| formula | theory | remark | electron barrier height [eV] |
|---|---|---|---|
| Pt5Ga3 on a SiGe(001) substrate | ML-r²SCAN with HSE06 band edges | this method failed a lab check | 0.8 |
| CoGa3 on c-BN(001) | ML-r²SCAN with HSE06 band edges | this method failed a lab check | 3.2 |
| Ta3Sn on a diamond(111) substrate | ML-r²SCAN with HSE06 band edges | this method failed a lab check | 4.0 |
| Sc3RuC4 on O-terminated diamond(001) | ML-r²SCAN with HSE06 band edges | this method failed a lab check | 3.7 |
| Zr2Pd on a Ga2AsSb(001) substrate | ML-r²SCAN with HSE06 band edges | this method failed a lab check | 0.0 |
| ScNi on InAlP2(110) | ML-r²SCAN with HSE06 band edges | this method failed a lab check | 0.8 |
| AuIn2 on a Si(001) substrate | ML-r²SCAN with HSE06 band edges | this method failed a lab check | 0.7 |
| RhPb2 on a GaN(10-10) substrate | ML-r²SCAN with HSE06 band edges | this method failed a lab check | 1.4 |
| NbS on a Si(110) substrate, with segregated B | ML-r²SCAN with HSE06 band edges | this method failed a lab check | 0.4 |
| LaRh3 on a Ge(110) substrate | ML-r²SCAN with HSE06 band edges | this method failed a lab check | 0.6 |
| NbRh on an O-terminated diamond(110) substrate | ML-r²SCAN with HSE06 band edges | this method failed a lab check | 3.3 |
| ScAs on a 6H-SiC(000-1) substrate | ML-r²SCAN with HSE06 band edges | this method failed a lab check | 2.0 |
| MoIr3 on an AlGaSb2(110) substrate | ML-r²SCAN with HSE06 band edges | this method failed a lab check | 0.4 |
| Ti3Pd5 on an AlN(10-10) substrate | ML-r²SCAN with HSE06 band edges | this method failed a lab check | 2.6 |
| PdTe2 on α-Ga2O3(0001) | ML-r²SCAN with HSE06 band edges | this method failed a lab check | 2.3 |
| Co2P on an AlGaN2(10-10) substrate | ML-r²SCAN with HSE06 band edges | this method failed a lab check | 1.8 |
| WSi2 on a N-terminated diamond(110) substrate | ML-r²SCAN with HSE06 band edges | this method failed a lab check | 2.5 |
| Fe3Si on a Si(001) substrate, with segregated Al | ML-r²SCAN with HSE06 band edges | this method failed a lab check | 0.5 |
| HfAl3 on F-terminated diamond(001) | ML-r²SCAN with HSE06 band edges | this method failed a lab check | 0.9 |
| MoNi3 on a GaN(000-1) substrate | ML-r²SCAN with HSE06 band edges | this method failed a lab check | 1.4 |
| V3Pt on an AlGaN2(0001) substrate | ML-r²SCAN with HSE06 band edges | this method failed a lab check | 0.9 |
| NbN on Si(001) | ML-r²SCAN with HSE06 band edges | this method failed a lab check | 0.6 |
| Nb3In on a 4H-SiC(0001) substrate | ML-r²SCAN with HSE06 band edges | this method failed a lab check | 0.9 |
| VSn2 on a BAs(001) substrate | ML-r²SCAN with HSE06 band edges | this method failed a lab check | 1.3 |
| ErSi on an AlN(10-10) substrate | ML-r²SCAN with HSE06 band edges | this method failed a lab check; 4f levels left out | 2.5 |
| YNi3 on a BAs(110) substrate | ML-r²SCAN with HSE06 band edges | this method failed a lab check | 1.4 |
| Cr3Ge on a Ga2AsP(110) substrate | ML-r²SCAN with HSE06 band edges | this method failed a lab check | 1.0 |
| Zr2Rh on an AlAs(001) substrate | ML-r²SCAN with HSE06 band edges | this method failed a lab check | 0.7 |
| ScRu on an AlGaN2(10-10) substrate | ML-r²SCAN with HSE06 band edges | this method failed a lab check | 1.7 |
| Zr3In on an InGaAs2(110) substrate | ML-r²SCAN with HSE06 band edges | this method failed a lab check | -0.2 |
| TiPdGe on a Ge(111) substrate | ML-r²SCAN with HSE06 band edges | this method failed a lab check | 0.6 |
| NiBi2 on a β-Ga2O3(001) substrate | ML-r²SCAN with HSE06 band edges | this method failed a lab check | 0.7 |